La2Cu2SnSi in P2/m
functional: ML-r2SCAN
incompressibility: 76 GPa

EuNa4S6Sn2 in C2, no. 5
functional: ML-r2SCAN
average electron effective mass: 0.66 m_0